Estimated by a model fitted to DFT

* HfO2 (Pca21), B on Hf's site next to La on Hf's site: estimated HSE06 energy lowering upon pairing, B_Hf(-1) + La_Hf(-1) → B_Hf–La_Hf(-2) 0.6 eV